Machine-learning estimates, not calculations

Crystal; Case; Functional; Energy barrier for diffusion (excluding formation) [eV]
rutile GeO2; Te_O + V_O complex carrying total charge 0; surrogate HSE06; 3.81